Q: What does ML-HSE06 + spin-orbit coupling give for GaAs/Hg0.125Mg0.875S on GaAs(001) (remark: this method failed a lab check)?
A: The valence band offset (first layer relative to the second layer) is 2.1 eV.

Task: estimate the ML-HSE06 + spin-orbit coupling result for In0.25Ga0.75As/Al0.5625Ga0.4375As on GaSb(001) (remark: this method failed a lab check).
Answer: valence band offset (first layer relative to the second layer) 0.2 eV